ML-HSE06 + spin-orbit coupling gives the junction between Ge0.28125Si0.71875 and Ge0.25Si0.75, strained to Ge (001) (remark: this method failed a lab check) a conduction band lineup (second layer measured from the first layer) of 0.0 eV.
ML-HSE06 + spin-orbit coupling predicts that the junction between Ga0.3125Al0.6875N and InAs, strained to Cd0.125Zn0.875O (10−10) (remark: this method failed a lab check) has a conduction band lineup (second layer measured from the first layer) of -1.2 eV.
ML-HSE06 + spin-orbit coupling predicts that the junction between Ga0.5Al0.5Sb and Ga0.9375In0.0625Sb, strained to GaSb (001) (remark: this method failed a lab check) has a conduction band lineup (second layer measured from the first layer) of -0.4 eV.
ML-HSE06 + spin-orbit coupling predicts that the junction between GaAs and Cd0.0625Zn0.9375Se, strained to Ge (110) (remark: this method failed a lab check) has a conduction band lineup (second layer measured from the first layer) of 0.0 eV.
ML-HSE06 + spin-orbit coupling predicts that the junction between In0.3125Ga0.6875As0.25Sb0.75 and In0.5Ga0.5As0.375Sb0.625, strained to InP (001) (remark: this method failed a lab check) has a conduction band lineup (second layer measured from the first layer) of -0.1 eV.
ML-HSE06 + spin-orbit coupling gives the junction between In0.375Al0.1875Ga0.4375As and InP0.75As0.25, strained to InAs0.25P0.75 (001) (remark: this method failed a lab check) a conduction band lineup (second layer measured from the first layer) of 0.0 eV.
ML-HSE06 + spin-orbit coupling gives the junction between AlAs and Al0.8125Ga0.1875As0.75Sb0.25, strained to GaAs (001) (remark: this method failed a lab check) a conduction band lineup (second layer measured from the first layer) of 0.0 eV.
ML-HSE06 + spin-orbit coupling predicts that GaAs/Si0.6875Ge0.21875Sn0.09375 on Si0.75Ge0.25(001) (remark: this method failed a lab check) has a conduction band lineup (second layer measured from the first layer) of -0.3 eV.
ML-HSE06 + spin-orbit coupling predicts that the junction between Ga0.25In0.75Sb and Al0.5625In0.4375Sb, strained to In0.0625Ga0.9375Sb (001) (remark: this method failed a lab check) has a conduction band lineup (second layer measured from the first layer) of 0.6 eV.
ML-HSE06 + spin-orbit coupling predicts that the junction between Ga0.625Al0.375As and In0.125Al0.875As0.6875P0.3125, strained to Al0.4375Ga0.5625P (001) (remark: this method failed a lab check) has a conduction band lineup (second layer measured from the first layer) of -0.4 eV.
ML-HSE06 + spin-orbit coupling gives the junction between In0.25Ga0.75As0.1875Sb0.8125 and In0.0625Al0.9375As0.5625Sb0.4375, strained to GaSb (001) (remark: this method failed a lab check) a conduction band lineup (second layer measured from the first layer) of 0.4 eV.
ML-HSE06 + spin-orbit coupling gives In0.5Al0.3125Ga0.1875As/Al0.6875Ga0.3125As0.5P0.0625Sb0.4375 on InAs(001) (remark: this method failed a lab check) a conduction band lineup (second layer measured from the first layer) of 0.6 eV.
ML-HSE06 + spin-orbit coupling predicts that Al0.6875Ga0.3125As/Ge on GaAs(001) (remark: this method failed a lab check) has a conduction band lineup (second layer measured from the first layer) of -0.2 eV.
ML-HSE06 + spin-orbit coupling gives AlAs0.5625P0.4375/Al0.75Ga0.25P on GaP(110) (remark: this method failed a lab check) a conduction band lineup (second layer measured from the first layer) of 0.2 eV.
ML-HSE06 + spin-orbit coupling predicts that the junction between InAs and In0.5625Ga0.4375As0.6875Sb0.3125, strained to Al0.125Ga0.875Sb (001) (remark: this method failed a lab check) has a conduction band lineup (second layer measured from the first layer) of 0.2 eV.
ML-HSE06 + spin-orbit coupling gives Ge/Si0.96875Sn0.03125 on GaAs(001) (remark: this method failed a lab check) a conduction band lineup (second layer measured from the first layer) of -0.6 eV.
ML-HSE06 + spin-orbit coupling gives the junction between Ga0.875In0.125N and Al0.875In0.125N, strained to ZnO (10−10) (remark: this method failed a lab check) a conduction band lineup (second layer measured from the first layer) of 0.8 eV.
ML-HSE06 + spin-orbit coupling predicts that the junction between In0.875Ga0.125As0.375P0.625 and In0.5Al0.5As0.0625P0.9375, strained to InP (110) (remark: this method failed a lab check) has a conduction band lineup (second layer measured from the first layer) of 0.5 eV.
ML-HSE06 + spin-orbit coupling predicts that the junction between Hg0.0625Zn0.9375Se0.75Te0.25 and In0.5Ga0.5P0.75Sb0.25, strained to InP (001) (remark: this method failed a lab check) has a conduction band lineup (second layer measured from the first layer) of -0.1 eV.
ML-HSE06 + spin-orbit coupling gives the junction between In0.75Ga0.25As0.5P0.5 and Cd0.875Mg0.125S0.8125Te0.1875, strained to In0.9375Ga0.0625P (110) (remark: this method failed a lab check) a conduction band lineup (second layer measured from the first layer) of 0.1 eV.
ML-HSE06 + spin-orbit coupling gives the junction between Ge and In0.5Al0.1875Ga0.3125P, strained to Ge0.9Sn0.1 (001) (remark: this method failed a lab check) a conduction band lineup (second layer measured from the first layer) of 0.3 eV.
ML-HSE06 + spin-orbit coupling gives the junction between GaAs and In0.25Al0.75As0.25P0.75, strained to InP (001) (remark: this method failed a lab check) a conduction band lineup (second layer measured from the first layer) of 0.3 eV.
ML-HSE06 + spin-orbit coupling gives the junction between Si0.25Ge0.65625Sn0.09375 and AlSb0.25As0.75, strained to InAs (110) (remark: this method failed a lab check) a conduction band lineup (second layer measured from the first layer) of 0.8 eV.
ML-HSE06 + spin-orbit coupling predicts that InAs0.0625P0.9375/In0.75Ga0.25As0.3125P0.6875 on In0.375Ga0.625As(001) (remark: this method failed a lab check) has a conduction band lineup (second layer measured from the first layer) of 0.0 eV.
ML-HSE06 + spin-orbit coupling predicts that the junction between Ga0.625Al0.375As and MgS, strained to GaAs (001) (remark: this method failed a lab check) has a conduction band lineup (second layer measured from the first layer) of 0.1 eV.
ML-HSE06 + spin-orbit coupling gives the junction between In0.4375Ga0.5625As0.625P0.375 and In0.1875Al0.125Ga0.6875P, strained to GaAs (110) (remark: this method failed a lab check) a conduction band lineup (second layer measured from the first layer) of 0.3 eV.
ML-HSE06 + spin-orbit coupling gives the junction between Si and Zn0.875Cd0.125S0.5Se0.3125Te0.1875, strained to Ge (110) (remark: this method failed a lab check) a conduction band lineup (second layer measured from the first layer) of 0.3 eV.
ML-HSE06 + spin-orbit coupling predicts that the junction between In0.0625Al0.25Ga0.6875As and InP, strained to InP (001) (remark: this method failed a lab check) has a conduction band lineup (second layer measured from the first layer) of -0.1 eV.
ML-HSE06 + spin-orbit coupling gives the junction between GaAs and In0.4375Ga0.5625As0.8125Sb0.1875, strained to InP (001) (remark: this method failed a lab check) a conduction band lineup (second layer measured from the first layer) of -0.2 eV.
ML-HSE06 + spin-orbit coupling predicts that the junction between Al0.875In0.125P and GaP, strained to InP (110) (remark: this method failed a lab check) has a conduction band lineup (second layer measured from the first layer) of -0.2 eV.
ML-HSE06 + spin-orbit coupling predicts that In0.375Ga0.625P/Al0.5Ga0.5As0.375Sb0.625 on InP(001) (remark: this method failed a lab check) has a conduction band lineup (second layer measured from the first layer) of 0.5 eV.
ML-HSE06 + spin-orbit coupling predicts that the junction between Ga0.125In0.875As and Ge, strained to InAs (001) (remark: this method failed a lab check) has a conduction band lineup (second layer measured from the first layer) of 0.1 eV.